According to ML-r²SCAN, the (101̄) surface plane of Rh₄Ir₄Fe₃ in Cm, no. 8 has an E_surf of 2.6 J/m2.